Approximate values from a learned model for possibly hypothetical materials:

| Crystal | Space group | System | Method | Remark | Result |
|---|---|---|---|---|---|
| Ba2SrCdGe3IrO13 | P-421m | - | ML-r2SCAN meta-GGA | - | CBM effective mass 12.2 mₑ |
| MgMn4Te8O22 | P1, triclinic | - | ML-r2SCAN+U | - | modulus of rigidity 25.4 GPa |
| C7H13CoN6 | P21/m | - | ML-HSE06 hybrid DFT | - | estimated bandgap energy 5.45 eV |
| Ag2CdSnSe2S2 | C2, monoclinic | - | ML-r2SCANh | - | formation energy -0.46 eV/atom |
| Sn13Al4Sb2Si2Se28 | P21/m | - | ML-r2SCAN+U | - | B_0 19.1 GPa |
| NaLi2Sb | Pmm2 | Ir on Sb's site, in the growth that favours it most | ML-r2SCAN+rVV10 with HSE06 band edges | further charges may be stable | formation energy (E_F = E_g/2) 1.79 eV |
| orthorhombic ZrO2(210) covered by orthorhombic V2C(010) | - | - | ML-r2SCAN+rVV10 | this method failed a lab check | work of separation 2.59 J/m^2 |
| Ca3Co4As4 | I-43m, cubic | - | ML-r2SCAN meta-GGA | - | plasma frequency 1.66 eV |